Surrogate-model predictions

At the estimated r²SCAN+rVV10 level, the tetragonal CdSnAs₂(100)/orthorhombic BaNb₂O₆(001) interface shows a work of separation of 0.41 J/m².